Predictions of a model fitted to DFT for possibly hypothetical materials (not calculations):

Task: estimate the ML-r²SCAN+rVV10 result for BaYAuTe2S [No. 63].
Answer: predicted band gap 0.94 eV

Q: What does ML-HSE06 with spin–orbit coupling give for the In0.875Al0.125As0.25P0.75/AlAs heterojunction, (110) orientation, at the in-plane lattice constant of InP (remark: this method failed a lab check)?
A: The band offset VBM(In0.875Al0.125As0.25P0.75) − VBM(AlAs) is 0.02 eV.

Q: What does ML-r²SCAN+rVV10 give for the cubic CuI (110)/tetragonal GeO2 (100) interface (remark: this method failed a lab check)?
A: The work of separation is 0.20 J/m2.

Q: What does ML-DFT (PBEsol) give for a ScPdSb(10-12) slab [No. 186]?
A: The surface energy γ is 1.27 J/m2.